Approximate values from a learned model for real and hypothetical materials.

When the Mo2N(100)/CrN(100) contact is calculated with ML-r²SCAN+rVV10 with HSE06 band edges (remark: this method failed a lab check), the n-SBH is 0.3 eV. When monolayer ZrS2 on NbSe2 is calculated with ML-r²SCAN+rVV10 with HSE06 band edges (remark: this method failed a lab check), the n-SBH is 0.7 eV. When tetragonal Pd5Sn2 (space group P4/mmm, no. 123) is calculated with ML-r2SCAN meta-GGA, the shear modulus μ is 47 GPa. When hexagonal Zr5Ti2Sb2Te2S (space group P6_3/mmc, no. 194) is calculated with ML-r²SCAN+rVV10, quasi-harmonic to first order, the r²SCAN orientation-averaged coefficient of linear thermal expansion at 300 K is 9 ppm/°C. When CuZr/amorphous HfO2, with 7 interfacial O atoms per nm² is calculated with ML-r2SCAN meta-GGA (remark: a learned potential made the glass; this method failed a lab check), the effective work function is 3.7 eV. When tetragonal La2NiPd3As4 (space group P-4m2, no. 115) is calculated with ML-DFT-LDA, the estimated Eg is 0.0 eV. When the ZrVSi/Ga2AsSb(001) interface is calculated with ML-r2SCAN meta-GGA, the interfacial energy per unit area (γ_int) is 0.2 J/m2. We ran ML-r²SCAN+rVV10 on amorphous Te60Nb33Ta7 oxide (remark: a learned potential made the glass) and found that its energy of formation from the elements is -1.9 eV per atom. When amorphous As53Al38Ti9 oxynitride with 28% N is calculated with ML-r2SCAN meta-GGA (remark: a learned potential made the glass), the estimated electronic band gap taking tail states into account is 2.2 eV. We ran ML-RPBE on a (151)-oriented orthorhombic SmNiGa2 surface (space group Cmmm, no. 65) and found that its RPBE adsorption energy of Cl is -1.9 eV. When hexagonal ScTaC2 (space group P6_3/mmc, no. 194) is calculated with ML-r2SCAN meta-GGA, the estimated Eg is 0.0 eV. When non-crystalline S64Ta36 is calculated with ML-r2SCAN meta-GGA (remark: a learned potential made the glass), the total dielectric constant (electronic + ionic) is 17.